Estimates, from a fitted model

For each compound: ML-estimated band gap [electronvolts]; ML-estimated formation enthalpy [eV/atom]; ML-estimated volume modulus [GPa]
Ge₀.₄Sn₀.₆O, 1.36, -1.5, 42.6
EuGa₄Cu₃O₁₂, 1.49, -1.8, 205
GaNaSe2, 2.93, -1.0, 30.9
OsGa₂, 0.47, -0.25, 197
Tl₆SeBr₄ (space group P4/mnc), 1.95, -0.74, 17.7
EuBi₆O₁₀ (space group Pc), 2.28, -1.6, 60
BaAg0.15Cu1.85GeSe4, 1.87, -0.8, 47.4
Fe0.17Zr0.98Hf0.02Se2, 0.40, -1.4, 50
Ga₁.₁₇Cu₀.₈₃Se₂.₁, 1.58, -0.61, 65
NbO0.89F0.15N0.85, 1.71, -2.0, 252
Cs₃La₀.₃₃Sb₁.₆₇I₉, 1.96, -1.1, 12.0
BaO₀.₁Se₀.₉, 3.17, -2.3, 42.1
Sr₃AsN, 1.21, -1.1, 55
MgSnP₂, 1.92, -0.42, 63
Ba₀.₉₆Cs₀.₀₄Fe₂Se₃, 0.29, -1.0, 30.7
Lu₂SrS₄ (space group Fd-3m), 2.96, -2.4, 72
AgSb3F10, 4.17, -2.2, 26.1
LiCd₀.₈Zn₀.₂BO₃, 4.00, -2.2, 90
NdDy3S6, 2.31, -2.4, 80
Cs2SmCl5, 6.34, -2.5, 15.4
Mg₀.₁Sc₀.₉N (space group Fm-3m), 1.46, -2.0, 207
Na₂MgSnS₄ (space group I-4), 2.89, -1.2, 27.6
In₂Cu₀.₂Tl₀.₈AgSe₄, 1.26, -0.50, 37.8
Rb₆Li₃Y₃MgCl₂₀, 7.20, -2.4, 23.0
Y₂RuO₅, 0.71, -2.9, 167
Mg₀.₄₉TeZn₀.₅₁, 2.71, -0.8, 43.4
Y₄FCl₃O₄, 6.15, -3.7, 98
PrBiSeSO, 0.55, -1.8, 66
K₃Ta₂Se₁₁P, 1.67, -0.8, 17.8
H₂AuC₃NCl₃O (space group C2/c), 2.67, -0.23, 9.4
Li₀.₉₈Rb₀.₀₂F, 12.64, -3.2, 66
Rb2Yb3Cu3I17, 1.83, -1.1, 13.3